Estimated by a model fitted to DFT

[ML-r2SCAN+rVV10] HgIn (101̄4) on Nb₂B₃ (111): interface separation energy = 1.97 J m⁻²
[ML-r2SCAN+rVV10] Nb₃B₄ (001) on ThP (100): interface separation energy = 2.58 J m⁻²
[ML-r2SCAN+rVV10] R-3c Ti2O3(0001) on Fm-3m Xe(110) (remark: this method failed a lab check: work of separation): interface separation energy = 0.15 J m⁻²
[ML-r2SCAN+rVV10] Ni₃Ge (111) on Mg₄Ta₂O₉ (0001) (remark: this method failed a lab check: work of separation): interface separation energy = 0.85 J m⁻²
[ML-r2SCAN+rVV10] Hf₂Ge (211) on Dy (101̄1): interface separation energy = 2.61 J m⁻²
[ML-r2SCAN+rVV10] Nb₃Se₄ (101̄0) on Mo (110): interface separation energy = 2.11 J m⁻²
[ML-r2SCAN+rVV10] P63/mmc Zr(0001) on P63/mmc V2GaC(10-10): interface separation energy = 3.11 J m⁻²
[ML-r2SCAN+rVV10] Pt₂Si₃ (101̄0) on ZrTe (101̄0): interface separation energy = 0.78 J m⁻²
[ML-r2SCAN+rVV10] I4/m Ti5Te4(100) on P21/c MoO2(010): interface separation energy = 0.72 J m⁻²
[ML-r2SCAN+rVV10] LiPd (101̄0) on Cs₂S (001) (remark: this method failed a lab check: work of separation): interface separation energy = 1.01 J m⁻²
[ML-r2SCAN+rVV10] CdTe (110) on GeSe (001): interface separation energy = 0.22 J m⁻²
[ML-r2SCAN+rVV10] I4/mmm BaO2(001) on Fm-3m SrS(100): interface separation energy = 0.41 J m⁻²
[ML-r2SCAN+rVV10] Ir (100) on CaSb₂O₆ (101̄1) (remark: this method failed a lab check: work of separation): interface separation energy = 2 J m⁻²
[ML-r2SCAN+rVV10] Hf₂Si (211) on KNbO₃ (100) (remark: this method failed a lab check: work of separation): interface separation energy = 0.59 J m⁻²
[ML-r2SCAN+rVV10] R3m NiS(11-20) on P4/nmm AgLaOS(001) (remark: this method failed a lab check: work of separation): interface separation energy = 1.03 J m⁻²
[ML-r2SCAN+rVV10] Mo₂C (010) on SrSn (010): interface separation energy = 2.09 J m⁻²
[ML-r2SCAN+rVV10] ZrSi₂ (001) on HfSe₃ (001) (remark: this method failed a lab check: work of separation): interface separation energy = 0.83 J m⁻²
[ML-r2SCAN+rVV10] PdCoO₂ (0001) on PbS (111) (remark: this method failed a lab check: work of separation): interface separation energy = 1.44 J m⁻²
[ML-r2SCAN+rVV10] bcc W (100) on Ca₂GeO₄ (100) (remark: this method failed a lab check: work of separation): interface separation energy = 1.22 J m⁻²
[ML-r2SCAN+rVV10] MoP (0001) on GaPO₄ (0001) (remark: this method failed a lab check: work of separation): interface separation energy = 2.68 J m⁻²
[ML-r2SCAN+rVV10] P63/mmc Ho(10-10) on Fm-3m LiCl(100) (remark: this method failed a lab check: work of separation): interface separation energy = 0.48 J m⁻²
[ML-r2SCAN+rVV10] Pbcn W2C(111) on Pm-3m ErMg(100): interface separation energy = 3.79 J m⁻²
[ML-r2SCAN+rVV10] MoP₂ (111) on NbB₂ (101̄1): interface separation energy = 2.29 J m⁻²
[ML-r2SCAN+rVV10] LaB₆ (111) on Ca₂SnO₄ (010) (remark: this method failed a lab check: work of separation): interface separation energy = 1.97 J m⁻²
[ML-r2SCAN+rVV10] monoclinic MoO₂ (101̄) on NbIr (101): interface separation energy = 3.31 J m⁻²
[ML-r2SCAN+rVV10] Pnna GeAsSe(001) on Pca21 HfO2(100): interface separation energy = 0.47 J m⁻²
[ML-r2SCAN+rVV10] HoHg (111) on CuBS₂ (103) (remark: this method failed a lab check: work of separation): interface separation energy = 2.44 J m⁻²
[ML-r2SCAN+rVV10] CoAl (110) on Hf (0001): interface separation energy = 4.41 J m⁻²
[ML-r2SCAN+rVV10] SrTl (100) on CdZnTe₂ (001) [zincblende (100)] (remark: this method failed a lab check: work of separation): interface separation energy = 1.31 J m⁻²
[ML-r2SCAN+rVV10] Rb₂S (110) on CuBr (100): interface separation energy = 0.67 J m⁻²
[ML-r2SCAN+rVV10] Fddd Sc2Te3(001) on Pnma SrHfO3(001): interface separation energy = 1.48 J m⁻²
[ML-r2SCAN+rVV10] CuInTe₂ (001) on Ba₃In₂O₆ (001): interface separation energy = 0.67 J m⁻²